Surrogate-model predictions

surrogate r2SCAN+rVV10 predicts that Cmcm TaB(010) on Pm-3m SrHg(110) has an ideal work of separation (W_sep) of 2.41 J/m^2.
surrogate r2SCAN+rVV10 predicts that ZrNi₃(0001) covered by yttrium diboride (101̄0) has an ideal work of separation (W_sep) of 4.58 J/m^2.
surrogate r2SCAN+rVV10 gives barium oxide (100) covered by sodium bismuthate (0001) an ideal work of separation (W_sep) of 0.67 J/m^2.
surrogate r2SCAN+rVV10 predicts that P63/mmc Re(10-10) on R-3m GaGeTe(0001) (remark: this method failed a lab check: work of separation) has an ideal work of separation (W_sep) of 1.09 J/m^2.
surrogate r2SCAN+rVV10 gives copper tantalum telluride (100) covered by indium(001) (remark: this method failed a lab check: work of separation) an ideal work of separation (W_sep) of 0.68 J/m^2.
surrogate r2SCAN+rVV10 gives calcium titanate (001) covered by Cr₃C(011) (remark: this method failed a lab check: work of separation) an ideal work of separation (W_sep) of 2.37 J/m^2.
surrogate r2SCAN+rVV10 gives cobalt disilicide (111) covered by gallium(010) (remark: this method has passed no lab check, and failed one on pairs that react) a separation work of 2.57 J/m^2.
surrogate r2SCAN+rVV10 predicts that CdZnTe₂(112) [zincblende (110)] covered by V₃B₄(001) (remark: this method failed a lab check: work of separation) has an ideal work of separation (W_sep) of 1.94 J/m^2.
surrogate r2SCAN+rVV10 predicts that Pbcn W2C(010) on Pnma TcP3(100) (remark: this method failed a lab check: work of separation) has an ideal work of separation (W_sep) of 3.71 J/m^2.
surrogate r2SCAN+rVV10 gives dinickel silicide (100) covered by nickel(111) (remark: this method has passed no lab check, and failed one on pairs that react) a separation work of 3.96 J/m^2.
surrogate r2SCAN+rVV10 gives ruthenium diantimonide (110) covered by potassium auride oxide (110) an ideal work of separation (W_sep) of 0.86 J/m^2.
surrogate r2SCAN+rVV10 gives PtSb(101̄1) covered by dititanium carbide (100) an ideal work of separation (W_sep) of 3.11 J/m^2.